ML-r2SCAN predicts that a LaSe contact on InGaAs2(001) has an interface energy of 0.20 J/m².
ML-r2SCAN predicts that a-Si–Sr–O (29.6 at.% Si, 5.6 at.% Sr and 64.8 at.% O) (remark: a learned potential made the glass) has an estimated Eg (with band tails) of 4.38 eV.
ML-r2SCAN predicts that amorphous Al2O3 with a crystalline Zr3Cd metal gate, interfacial oxygen 2 nm⁻² (remark: a learned potential made the glass; this method failed a lab check) has an eWF of 3.66 eV.
ML-r2SCAN gives Ag and Hg on each other's sites in Ag2HgSiSe4 (Pmn21) (charge: 0) a ΔE for site exchange of a nearby atom pair of 0.15 eV.
ML-r2SCAN+rVV10 predicts that a (10-14)-oriented surface of Pd2SbTe6 (R-3) has a work function Φ of 4.89 eV.
ML-r2SCAN predicts that Ti3NbIn2 (P-3m1) has an estimated band gap of 0.00 eV.
ML-r2SCAN predicts that ScZrCo2Al (Imm2) has a G of 51 GPa.
ML-r2SCAN+rVV10 with HSE06 band edges predicts that Fm-3m BaF2(111) on Cmcm AgCuS(110) has a valence band lineup (BaF2 measured from AgCuS) of -4.73 eV.
ML-r2SCAN+rVV10 with HSE06 band edges gives tetragonal PrSF(001) with a cubic Ba3SnO(110) overlayer (remark: this method failed a lab check; 4f levels left out) an electron Schottky barrier of -0.24 eV.
ML-r2SCAN+rVV10 predicts that 1L-BiOI contacted by 1T-TaSe2 has a Wad (unrelaxed) of 0.24 J/m².
ML-r2SCAN gives SrHf2Si2Pb2O11 (Ima2) (at 300 K) a lattice thermal conductivity κ_pure of isotopically pure material of 1.15 W m⁻¹ K⁻¹.
ML-r2SCAN predicts that Ca8N5 (C2/m) has a bulk resistivity at room temperature of 50 micro-ohm cm.